Estimated by a model fitted to DFT

1. beryllium(0001) on top of MoSi-terminated trimolybdenum silicide (001): estimated r2SCAN+rVV10 (remark: this method has passed no lab check, and failed one on pairs that react) separation work 3.27 J/m²
2. I4/mmm HfH2(112) on F-43m AlP(110): estimated r2SCAN+rVV10 (remark: this method failed a lab check: work of separation) ideal work of separation (W<sub>sep</sub>) 1.62 J/m²
3. antifluorite dirhodium phosphide (110)/cubic lanthanum aluminate (110) junction: estimated r2SCAN+rVV10 (remark: this method failed a lab check: work of separation) ideal work of separation (W<sub>sep</sub>) 1.37 J/m²
4. face-centered cubic aluminum(111)/tetragonal zirconium trialuminide (001) junction: estimated r2SCAN+rVV10 ideal work of separation (W<sub>sep</sub>) 2.19 J/m²
5. orthorhombic yttrium monosilicide (010)/face-centered cubic aluminum(100) junction: estimated r2SCAN+rVV10 ideal work of separation (W<sub>sep</sub>) 1.82 J/m²
6. P6/mmm NbAu2(11-20) on C2/m Nb6C5(110): estimated r2SCAN+rVV10 ideal work of separation (W<sub>sep</sub>) 3.5 J/m²
7. PbFCl-type NdSF(001)/A-Nd<sub>2</sub>O<sub>3</sub>(0001) junction: estimated r2SCAN+rVV10 ideal work of separation (W<sub>sep</sub>) 0.97 J/m²
8. tetragonal titanium aluminide (110)/trigonal tantalum hemicarbide (10-10) junction: estimated r2SCAN+rVV10 ideal work of separation (W<sub>sep</sub>) 5.14 J/m²
9. P63/mcm Ti5Si3(10-10) on I-42d ZnSnSb2(110): estimated r2SCAN+rVV10 (remark: this method failed a lab check: work of separation) ideal work of separation (W<sub>sep</sub>) 2.33 J/m²
10. antifluorite dirhodium phosphide (111)/hexagonal LaGa<sub>2</sub>(10-11) junction: estimated r2SCAN+rVV10 ideal work of separation (W<sub>sep</sub>) 2.39 J/m²
11. I4/mcm Ta2Ni(211) on Fm-3m Al(100): estimated r2SCAN+rVV10 ideal work of separation (W<sub>sep</sub>) 4.38 J/m²
12. titanium aluminide (101) on top of BaO-terminated barium stannate (001): estimated r2SCAN+rVV10 (remark: this method failed a lab check: a work of adhesion's change between two substrates) separation work 1.23 J/m²
13. B2 NdCd(110)/hexagonal zirconium(10-10) junction: estimated r2SCAN+rVV10 ideal work of separation (W<sub>sep</sub>) 2.56 J/m²
14. α-B<sub>6</sub>O(01-12)/cubic rubidium sulfide (110) junction: estimated r2SCAN+rVV10 ideal work of separation (W<sub>sep</sub>) 1.01 J/m²
15. anti-ThCr2Si2-type La<sub>2</sub>BiO<sub>2</sub>(101)/cubic TiW(111) [bcc (111)] junction: estimated r2SCAN+rVV10 ideal work of separation (W<sub>sep</sub>) 2.59 J/m²
16. face-centered cubic palladium(100)/silica(100) [P4<sub>1</sub>2<sub>1</sub>2] junction: estimated r2SCAN+rVV10 (remark: this method failed a lab check: work of separation) ideal work of separation (W<sub>sep</sub>) 2.09 J/m²
17. rhombohedral CaPdF<sub>6</sub>(01-12)/wurtzite-derived Zn<sub>2</sub>PN<sub>3</sub>(100) junction: estimated r2SCAN+rVV10 ideal work of separation (W<sub>sep</sub>) 1.02 J/m²
18. tetragonal molybdenum dioxide (100)/face-centered cubic gold(111) junction: estimated r2SCAN+rVV10 ideal work of separation (W<sub>sep</sub>) 0.63 J/m²
19. orthorhombic indium(I) bromide (010)/orthorhombic lead chloride (100) junction: estimated r2SCAN+rVV10 ideal work of separation (W<sub>sep</sub>) 0.23 J/m²
20. hexagonal SrAg<sub>5</sub>(0001)/rhombohedral aluminum carbide (0001) junction: estimated r2SCAN+rVV10 (remark: this method failed a lab check: work of separation) ideal work of separation (W<sub>sep</sub>) 1.43 J/m²
21. body-centered cubic tantalum(111)/cubic indium phosphide (111)B junction: estimated r2SCAN+rVV10 (remark: this method failed a lab check: work of separation) ideal work of separation (W<sub>sep</sub>) 3.83 J/m²
22. tetragonal copper zinc germanium sulfide (001)/cubic gallium phosphide (110) junction: estimated r2SCAN+rVV10 ideal work of separation (W<sub>sep</sub>) 0.58 J/m²
23. cubic iridium(111)/monoclinic niobium triselenide (10-1) junction: estimated r2SCAN+rVV10 ideal work of separation (W<sub>sep</sub>) 1.26 J/m²
24. hexagonal LaGa<sub>2</sub>(10-12)/CuAu-type NbIr(101) junction: estimated r2SCAN+rVV10 ideal work of separation (W<sub>sep</sub>) 2.73 J/m²
25. Fm-3m ZrC(100) on P21/m TiS3(001): estimated r2SCAN+rVV10 (remark: this method failed a lab check: work of separation) ideal work of separation (W<sub>sep</sub>) 1.45 J/m²
26. CuAu-type NbIr(101)/trigonal Li<sub>2</sub>CeP<sub>2</sub>(10-11) junction: estimated r2SCAN+rVV10 (remark: this method failed a lab check: work of separation) ideal work of separation (W<sub>sep</sub>) 2.43 J/m²
27. ruthenium aluminide (110) on top of pentamolybdenum trisilicide (101): estimated r2SCAN+rVV10 (remark: this method has passed no lab check, and failed one on pairs that react) separation work 4.32 J/m²
28. trigonal SrMg<sub>2</sub>Bi<sub>2</sub>(0001)/cubic germanium(111) junction: estimated r2SCAN+rVV10 ideal work of separation (W<sub>sep</sub>) 1.16 J/m²
29. C2/m NbTe2(20-1) on P6/mmm NbAu2(11-20): estimated r2SCAN+rVV10 ideal work of separation (W<sub>sep</sub>) 1.47 J/m²
30. tetragonal Zr<sub>5</sub>Te<sub>4</sub>(110)/monoclinic niobium diantimonide (10-1) junction: estimated r2SCAN+rVV10 ideal work of separation (W<sub>sep</sub>) 0.94 J/m²
31. titanium aluminide (101) on top of polar orthorhombic hafnia-type hafnium oxide (100): estimated r2SCAN+rVV10 (remark: this method failed a lab check: a work of adhesion's change between two substrates) separation work 1.86 J/m²
32. face-centered cubic palladium(100)/D03 LaMg<sub>3</sub>(100) junction: estimated r2SCAN+rVV10 ideal work of separation (W<sub>sep</sub>) 3.9 J/m²